Sr4O(O2)3 (P4mm, no. 99) by ML-hybrid DFT (HSE06) => estimated band gap 4.2 eV
film of Tl(0001) on Ga2O3(11−20) (corundum type) by ML-r²SCAN+rVV10 (remark: this method failed a lab check) => work of separation 0.6 J/m²
Cu2ZnGa (P4/mmm) by ML-DFT-PBEsol => resistivity at 300 K 6 μΩ cm
Ba2Bi2O7 (Imma, no. 74), point defect F_O by ML-r²SCAN with HSE06 band edges (remark: further charges may be stable) => transition level above valence band (+1/0) 1.4 eV
La2O3 (C2/m), Zr on La's site by ML-r²SCAN with HSE06 band edges (remark: further charges may be stable) => transition level above valence band (+1/0) 4.6 eV
SnF2 (P212121) by ML-DD-RSH-CAM with spin-orbit coupling => estimated band gap 5.6 eV
Sn in Ag at 900 K by ML-DFT (r2SCAN) => free energy of segregation to grain boundaries -0.1 eV
ZrMo2Rh6 (C2/m, no. 12) by ML-r²SCAN+rVV10 => plasma frequency 3.9 eV